Surrogate-model predictions.

Calculations on PbCu(SeO3)2 (C2/c, monoclinic) with ML-r2SCAN meta-GGA yield a Poisson ratio of 0.321.

With ML-r2SCAN meta-GGA, we obtain for the La-Ir-Pd-Sn compound LaIrPdSn2 (P4/nmm, tetragonal) an unscreened intraband plasma energy of 4.13 eV.

With ML-r²SCAN+rVV10, we obtain for HgCd3S4 (P-43m) (at 300 K) a lattice thermal conductivity at a grain size of 100 nm of 1.52 W/(m K).

With ML-r2SCAN meta-GGA, we obtain for the Ca-Y-Sc-Sn compound Ca10Y7Sc3Sn12 (P1, triclinic) a localised surface plasmon Q factor (−ε1/ε2) for 633 nm light of 0.00.

With ML-r2SCAN meta-GGA, we obtain for BaSrMg3Al3Ni3 (Pmn21, orthorhombic) a ρλ along the worst axis of 41.8 ×10⁻¹⁶ Ω m².

With ML-r²SCAN with HSE06's shift, we obtain for amorphous Ti68Mg32 oxide (remark: a learned potential made the glass; this method failed a lab check) a refractive index at 633 nm of 2.213.

Calculations on CeSr2TaO6 (cerium strontium tantalum oxide) (P21/c, monoclinic) with ML-r²SCAN+U shifted to the HSE06 gap yield a long-wavelength birefringence of 0.0147.

Calculations on the Ir-Au-Ga compound Ir3AuGa2 (P4/mmm, tetragonal) with ML-r2SCAN meta-GGA yield a Poisson ratio of 0.356.